Estimates, from a fitted model

# ML-estimated fundamental gap [eV]; ML-estimated linear coefficient of thermal expansion [ppm/K]; ML-estimated total thermal conductivity [W/(m K)]; ML-estimated Debye temperature [K]; ML-estimated bulk modulus [GPa]
Zn0.6Mg0.4Cu2GeTe4 = 0.9 9.5 2.1 220 52
Sr2NbBO6 = 3.7 9.1 2.3 430 111
Ga0.06Sb1.94S3 = 1.7 18.6 1.1 210 27.4
CdH2 = 3.4 25.0 3.7 240 28.4
BrOSb = 3.0 23.5 1.5 170 25.0
AlSiAgS4 = 3.6 8.3 0.9 290 44.1
K4Tb2S11 = 2.5 23.7 1.4 240 28.7
LuFeTe3Se6O21 = 2.8 14.8 1.8 270 39.3
CsNi2B3O7 = 3.7 13.0 3.8 400 61
CuMo6F13 = 2.0 16.2 1.8 290 60
CdBrCl = 5.0 25.5 1.3 160 21.9
BaSO3 = 5.9 18.2 2.4 290 52
Zn3Se2S = 2.9 7.8 7.3 290 70
Rb2DyAg3Te4 = 1.4 22.0 0.46 150 28.0
Tb0.4Y1.6O3 = 5.3 8.5 6.7 460 146
PrNaO2 = 4.6 15.1 3.1 390 85
Cs2LiSb0.87Bi0.13Br6 = 2.5 37.4 0.25 130 14.6
ZnGa2GeSe6 = 2.3 9.5 1.6 240 42.4
CsMg0.48W1.52O6 = 3.8 14.2 1.4 280 62
Cd0.05TeZn0.95 = 2.2 8.2 6.4 220 49.5
Ca3.4Ho0.6Bi3 = 0.28 16.5 1.0 190 41.2
Cs1.8Tl0.2CdSnTe4 = 1.2 27.3 0.36 120 15.1
Ti0.05Ge0.95O2 (P3121) = 4.9 7.9 6.8 370 47.5
LaReO4 = 0.52 8.9 2.8 390 133
W0.9Nb0.1O3 = 2.8 5.6 4.8 360 84
Bi0.96Na0.04FeO3 (R3c) = 2.2 9.3 3.6 310 113
Ge0.2Sn0.8S = 1.3 14.3 0.9 220 34.8
CdCuP = 0.8 16.6 2.6 270 86
Ta2V2PbS11 = 0.71 13.0 1.3 220 35.2
Zn3S4SePd = 1.6 10.2 2.0 290 58
CuTe0.1W0.9O4 (P-1) = 2.4 9.2 3.6 380 128
Sr3DyAlO6 = 5.6 11.1 1.6 440 117